Estimates, from a fitted model

Columns: ML-estimated Debye temperature [K]; ML-estimated volume per atom V₀ [Å³]; ML-estimated melting point [K]; ML-estimated highest phonon frequency [THz]
YPt4Mg12 263 19.9 1300 9.08
Na5Te3 201 30 1100 5.30
CdH2Se2O8 281 12.6 690 52.8
SrRhSb (P-6m2) 232 25 1600 6.18
Hf4BCu 275 17.6 1800 13.8
CaAg2P2 271 19.1 1300 10.8
Ir0.97Se1.96O0.04 247 19.2 1500 9.41
Co2As7Pd12 228 14.9 1200 7.53
CeEu3Si2Rh3 192 22 1400 9.49
EuNiOS 276 16.7 1700 14.7
P0.99Se0.01 307 21 860 14.9
CrIn2Pd2 222 17.4 1200 5.97
ZrNb6P6 512 15.9 2300 12.8
Li2.65P0.6Se0.35 535 15.4 1300 14.0
Rb3PrNbBS7 208 27 1200 24.4
NbFeSn 346 18.0 1500 7.86